Estimated by a model fitted to DFT

[estimated r²SCAN+rVV10] Pm-3m PaIr3(100) on C2/m As2Te3(100) (remark: this method failed a lab check: work of separation): interfacial work of separation = 3.16 J/m2
[estimated r²SCAN+rVV10] Zn(0001) on Ta-ended Ta2N(0001) (ε-Fe2N structure) (remark: this method has passed no lab check, and failed one on pairs that react): interfacial work of separation = 3.44 J/m2